Every entry in this file is a machine-learned estimate of what the listed functional would return, not a calculated or measured result. Some random noise has been added.

If ML-estimated HSE is used for a vacancy decorated with one Zn and two Ge on adjacent substitutional sites in diamond cubic Si (Fd-3m), the resulting total binding energy (neutral cluster relative to all its separate neutral parts, positive if bound) is 2.43 eV.
The table lists the ML-estimated HSE interstitial binding energy (relative to the existing neutral cluster and a distant neutral interstitial, positive if bound) for a dopant-vacancy complex of composition Al4V in Ge after capturing the Fe_i defect as about 2.00 eV.
System: Cu on Si's site next to Y on Si's site in diamond cubic Si (Fd-3m); functional: ML-estimated HSE; binding energy (positive if they attract) (between neutral defects): 2.3 eV.
The entry for a vacancy whose nearest neighbours include two Ga and one Be in Ge records the ML-estimated HSE vacancy-dopant cluster binding energy (amount by which the neutral cluster lies below all its isolated neutral parts) as 2.08 eV.
For the (O_i + Co_Ge) complex in zinc-blende GeSi (alloy with ordered site occupancy), the ML-estimated HSE binding energy of the complex (isolated defects minus complex) for neutral pair from neutral constituents is 0.17 eV.
The binding energy (energy cost of separating the pair) for neutral pair from neutral constituents for the La_Ge-Li_i complex in diamond-cubic germanium (Fd-3m), according to ML-estimated HSE, is 1.8 eV.
The total association energy (energy released when the vacancy and all dopants come together, all species neutral) for the TeCV cluster in diamond cubic silicon (Fd-3m), according to ML-estimated HSE, is 3.7 eV.
